Surrogate-model predictions:

We ran ML-r2SCAN+rVV10 on a bilayer of ZrTeSe (remark: this method failed a lab check) and found that its separation energy per unit area is 0.295 J/m2.
When PdNiAl2 in R-3m is calculated with ML-r2SCAN, the intraband plasma frequency is 7.01 eV.